Surrogate-model predictions

cubic GaAs(110) on tetragonal MgSiAs₂(001)
functional: estimated r2SCAN+rVV10
work of separation: 1.19 J/m²

hexagonal Ru(0001) on cubic AlP(111)A
functional: estimated r2SCAN+rVV10
remark: this method failed a lab check: work of separation
work of separation: 2.82 J/m²

bcc K(100) on rhombohedral LaCuO₃(11-20)
functional: estimated r2SCAN+rVV10
work of separation: 1.82 J/m²

tetragonal MnAl(001) on cubic CdS(100)
functional: estimated r2SCAN+rVV10
remark: this method failed a lab check: work of separation
work of separation: 1.9 J/m²

Pm-3m BaNbO3(100) on Fm-3m Al(110)
functional: estimated r2SCAN+rVV10
work of separation: 1.4 J/m²

Pb(111) on Si3N4(10−10) (α-silicon nitride structure)
functional: estimated r2SCAN+rVV10
remark: this method failed its lab check
work of separation: 1.24 J/m²

P42/mnm IrO2(110) on Fm-3m HoTe(100)
functional: estimated r2SCAN+rVV10
work of separation: 2.96 J/m²

trigonal Ta₂C(0001) on cubic SrHg(100)
functional: estimated r2SCAN+rVV10
work of separation: 2.59 J/m²

orthorhombic Sr₃Sn₂O₇(100) on spinel Co₃O₄(100)
functional: estimated r2SCAN+rVV10
work of separation: 2.06 J/m²

orthorhombic Ni₂Ge(001) on tetragonal NbPd₃(001)
functional: estimated r2SCAN+rVV10
work of separation: 4.33 J/m²

P-6m2 NbN(10-10) on Pnma Ir2Si(001)
functional: estimated r2SCAN+rVV10
work of separation: 2.34 J/m²

Pm-3m LaZn(100) on I4/mmm Ba2SnO4(001)
functional: estimated r2SCAN+rVV10
remark: this method failed a lab check: work of separation
work of separation: 1.21 J/m²

P6/mmm AlB2(0001) on R-3 CaPdF6(01-12)
functional: estimated r2SCAN+rVV10
remark: this method failed a lab check: work of separation
work of separation: 5.65 J/m²

Cmcm ZrSi(001) on Im-3m Na(110)
functional: estimated r2SCAN+rVV10
work of separation: 1.01 J/m²

cubic LaCd(100) on hexagonal Co(10-10)
functional: estimated r2SCAN+rVV10
work of separation: 3.55 J/m²

P-6m2 WC(10-10) on Fd-3m SrPd2(100)
functional: estimated r2SCAN+rVV10
work of separation: 3.22 J/m²